Formula	Method	Remark	Result
In0.5Ga0.5P/AlP on GaP(001)	ML-HSE06+SOC	this method failed a lab check	hole barrier from the first layer into the second 0.79 eV
non-crystalline Zr$_{0.67}$Al$_{0.23}$Si$_{0.1}$O$_{1.89}$	ML-r²SCAN+rVV10	a learned potential made the glass	formation energy -3.49 eV/atom